| Formula | Space group | System | Theory | Remark | Result |
|---|---|---|---|---|---|
| a-In-S-Ge (31 at.% S and 21 at.% Ge, balance In) | - | - | ML-r2SCAN+rVV10 | a learned potential made the glass | mass per unit volume 5.43 g cm⁻³ |
| I4/mcm Ta₂B(001)/Fm3̄m Co₂FeGa(110) stack, lattice match 2 | - | - | ML-r2SCAN+rVV10 | this method failed a lab check | ideal work of separation 5.25 J/m^2 |
| double perovskite PtZnLa₂O₆ | - | Zr on the La site (ZrLa) | ML-HSE06 | further charges may be stable | (1+/0) thermodynamic transition level above the valence band edge 2.49 eV |
| monoclinic RhIn₇YCa₇ | P2₁ | single In ↔ Ca site swap, charge: 0 | ML-r2SCAN | - | swap energy ΔE_swap for two nearby atoms 1.13 eV |
| a-Mg₂₅.₆Si₁₆.₉Sc₃.₂O₃₄.₈N₁₉.₆ | - | - | ML-HSE06 | a learned potential made the glass | estimated band gap including tail states 3.93 eV |
| amorphous Si82Zr18 oxynitride with 46% N | - | - | ML-r2SCAN with HSE06's shift | a learned potential made the glass; this method failed a lab check | estimated optical band gap (Tauc) 3.81 eV |
| In₀.₆₈₇₅Al₀.₃₁₂₅P/GaAs₀.₇₅P₀.₂₅ heterojunction (substrate: AlP(110)) | - | - | ML-HSE06 + SOC | this method failed a lab check | CBO (GaAs₀.₇₅P₀.₂₅ relative to In₀.₆₈₇₅Al₀.₃₁₂₅P) 0.36 eV |
| Ti4Nb3Al2Cr3W4 | P3 | - | ML-r2SCAN | - | intrinsic resistivity at 300 K 87 μΩ·cm |